Estimates for ideal, clean interfaces

| Crystal | Functional | Remark | Work of separation [J m⁻²] |
|---|---|---|---|
| TlAlF4(001) (P4/mmm) on top of K2PdCl4(001) (P4/mmm) | ML-estimated r²SCAN+rVV10 | - | 0.61 |
| SrRuO3(100) (Pnma) on top of Ca3WO6(010) (P21/c) | ML-estimated r²SCAN+rVV10 | this method failed a lab check: work of separation | 3 |
| Na2Te(110) (Fm-3m) on top of LaSb5O12(10-14) (R-3m) | ML-estimated r²SCAN+rVV10 | - | 0.89 |
| Sc(0001) bonded to rock salt-structured ZrC(110) | ML-estimated r²SCAN+rVV10 | this method has passed no lab check, and failed one on pairs that react | 4.24 |
| Zn(0001) bonded to BaO-terminated cubic perovskite-structured BaZrO3(001) | ML-estimated r²SCAN+rVV10 | this method failed a lab check: a work of adhesion's change between two substrates | 0.79 |
| TiAl(110) (P4/mmm) on top of TiSb2(110) (I4/mcm) | ML-estimated r²SCAN+rVV10 | - | 2.14 |
| SnO2(101) (P42/mnm) on top of LuPO4(110) (I41/amd) | ML-estimated r²SCAN+rVV10 | - | 1.15 |
| Pm-3m Ti3AlN(100) on C2/m AlNbO4(001) | ML-estimated r²SCAN+rVV10 | this method failed a lab check: work of separation | 1.44 |
| P4/mmm NbIr(101) on Fm-3m ThGe(100) | ML-estimated r²SCAN+rVV10 | - | 2.99 |
| Pnma Ca2Ge(100) on I41/amd ScPO4(110) | ML-estimated r²SCAN+rVV10 | - | 0.8 |
| P63/mcm Sc5Ge3(10-10) on I-42m Zr3GeO8(103) | ML-estimated r²SCAN+rVV10 | this method failed a lab check: work of separation | 3.39 |
| Cs2PbCl6(111) (Fm-3m) on top of MgI2(0001) (P-3m1) | ML-estimated r²SCAN+rVV10 | - | 0.19 |
| Fm-3m Al(100) on R-3m RbLaO2(10-14) | ML-estimated r²SCAN+rVV10 | this method failed a lab check: work of separation | 0.74 |
| SiTe2(0001) (P-3m1) on top of BaF2(111) (Fm-3m) | ML-estimated r²SCAN+rVV10 | this method failed a lab check: work of separation | 0.22 |
| Cu3Au(111) (Pm-3m) on top of Fe4N(100) (Pm-3m) | ML-estimated r²SCAN+rVV10 | - | 3.4 |
| C(0001) (P63/mmc) on top of TiSi(001) (Pnma) | ML-estimated r²SCAN+rVV10 | - | 0.52 |
| Mo(110) bonded to anti-CdI2-structured Nb2C(01−11) | ML-estimated r²SCAN+rVV10 | this method has passed no lab check, and failed one on pairs that react | 4.45 |
| CuS2(100) (Pa-3) on top of Pt2Si(100) (I4/mmm) | ML-estimated r²SCAN+rVV10 | - | 1.38 |
| CdO(100) (Fm-3m) on top of BAs(110) (F-43m) | ML-estimated r²SCAN+rVV10 | - | 1.44 |
| Pm-3m HoMg(110) on I4/mmm ZrH2(101) | ML-estimated r²SCAN+rVV10 | - | 2.02 |
| Pnma NiSi(001) on Fm-3m MgS(100) | ML-estimated r²SCAN+rVV10 | this method failed a lab check: work of separation | 0.69 |
| Y2C(10-14) (R-3m) on top of Pt(111) (Fm-3m) | ML-estimated r²SCAN+rVV10 | - | 4.02 |
| CaZn2As2(10-11) (P-3m1) on top of GdTaO4(010) (P2/c) | ML-estimated r²SCAN+rVV10 | - | 0.63 |
| Ti2GaN(0001) (P63/mmc) on top of TiRu(100) (Pm-3m) | ML-estimated r²SCAN+rVV10 | - | 5.3 |
| I-42d CuGaSe2(110) on Fm-3m Li2Te(111) | ML-estimated r²SCAN+rVV10 | - | 0.35 |
| Rh(001) bonded to ζ-Fe2N-structured Mo2C(110) | ML-estimated r²SCAN+rVV10 | this method has passed no lab check, and failed one on pairs that react | 4.98 |
| NbN(100) (Fm-3m) on top of BiTi8O7(010) (Cmmm) | ML-estimated r²SCAN+rVV10 | - | 2.05 |
| Co2MnSn(100) (Fm-3m) on top of AgIn5Se8(001) (P-42m) | ML-estimated r²SCAN+rVV10 | this method failed a lab check: work of separation | 1.93 |
| P4/mbm Nb3B2(100) on P41212 Ti5Si4(100) | ML-estimated r²SCAN+rVV10 | - | 5.02 |
| Nb3Si2(111) (P4/mbm) on top of Ag(111) (Fm-3m) | ML-estimated r²SCAN+rVV10 | - | 2.49 |
| P63/mmc CuS(0001) on P-62m Pd2Si(0001) | ML-estimated r²SCAN+rVV10 | - | 1.81 |
| WN(0001) (P-6m2) on top of MoO2(001) (P42/mnm) | ML-estimated r²SCAN+rVV10 | - | 3.65 |